Source of all values: a machine-learned model estimating the named method's output, not calculations or measurements. Some random noise has been added.

Note on a layer of Ni(001) on a substrate of Ta-ended ε-TaN-type TaN(0001) with Ti impurities at 1.1e15 cm⁻² sandwiched between them (remark: this method has passed no lab check, and failed one on pairs that react): work of separation with estimated r2SCAN+rVV10 is 4.67 J/m².
The relaxed separation work obtained with estimated r2SCAN+rVV10 for an overlayer of Al3Sc(111) on molybdenum disilicide-type WSi2(001) with 8.5 P atoms per square nanometre at the buried interface (remark: this method has passed no lab check, and failed one on pairs that react) is 1.5 J/m2.
In the estimated r2SCAN+rVV10 description of the Cr(110)/Zr-ended 211 MAX-type Zr2SnC(0001) junction incorporating 9.2 atoms of S per square nanometre (remark: this method has passed no lab check, and failed one on pairs that react), the work of separation is 2.80 J/m².
We consider B occupying one Sc site directly beside a single Co atom replacing Sc in bixbyite Sc2O3, for which the estimated HSE06 binding energy (cost of moving the two defects far apart, all species neutral) is 0.17 eV.
Estimated r2SCAN puts the interface segregation energy (lowest-energy interface site minus semiconductor bulk site) for interstitial O at the boundary between Si(110) and a film of IrSi (remark: an idealized interface) at -0.4 eV.
The estimated r2SCAN+rVV10 result for the relaxed separation energy per unit area of Ir(001) deposited over O at an areal density of 12.6 nm^-2 on ZrSiO4(100) (zircon structure) (remark: this method failed a lab check: a work of adhesion's change between two substrates) is 0.8 J/m2.
Turning to one Si atom in place of a host N atom and vanadium occupying one Al site on neighbouring sites in wurtzite AlN, the estimated HSE06 pair binding strength (energy by which the neutral pair lies below its separate neutral constituents) amounts to 4.4 eV.
